| Crystal | Space group | Theory | ΔH_f [eV atom⁻¹] |
|---|---|---|---|
| PaHf | P4/mmm, tetragonal | ML-r2SCAN meta-GGA | 0.12 |